Machine-learning estimates, not calculations

Task: estimate the ML-estimated r²SCAN+rVV10 result for the Dy(0001)/Nb5Te4(110) interface.
Answer: work of separation 1.89 J/m²

Q: What does ML-estimated r²SCAN+rVV10 give for P63/mmc Sc2O2S(0001) on C2/m HgCdO2(010)?
A: The work of separation is 0.8 J/m².

Task: estimate the ML-estimated r²SCAN+rVV10 result for the Ti(0001)/MnF2(101) interface (remark: this method failed a lab check: work of separation).
Answer: work of separation 3.26 J/m²

Task: estimate the ML-estimated r²SCAN+rVV10 result for Bi(0001)/O-terminated PtCoO2(0001) (remark: this method has passed no lab check, and failed one on pairs that react).
Answer: work of separation 1.51 J/m²

Q: What does ML-estimated r²SCAN+rVV10 give for the ZrGe(110)/ZrPtGe(100) interface?
A: The work of separation is 3.31 J/m².

Task: estimate the ML-estimated r²SCAN+rVV10 result for Pm-3m BaSnO3(110) on P213 RuSi(110).
Answer: work of separation 2.04 J/m²

Q: What does ML-estimated r²SCAN+rVV10 give for the LaZn(100)/Cu2ZnSnS4(100) interface (remark: this method failed a lab check: work of separation)?
A: The work of separation is 2.95 J/m².

Task: estimate the ML-estimated r²SCAN+rVV10 result for the MnAl(001)/hexagonal Si3N4(10-10) interface (remark: this method failed a lab check: work of separation).
Answer: work of separation 3.15 J/m²

Q: What does ML-estimated r²SCAN+rVV10 give for the HfSi2(001)/IrGe(011) interface?
A: The work of separation is 2.74 J/m².

Q: What does ML-estimated r²SCAN+rVV10 give for Fm-3m Ir(111) on P63/mcm Zr5Ge3(0001)?
A: The work of separation is 4.22 J/m².

Q: What does ML-estimated r²SCAN+rVV10 give for the ScAl3(110)/CoGe2(111) interface?
A: The work of separation is 2.59 J/m².

Task: estimate the ML-estimated r²SCAN+rVV10 result for the MgPd(110)/SrMg2As2(10-11) interface (remark: this method failed a lab check: work of separation).
Answer: work of separation 1.11 J/m²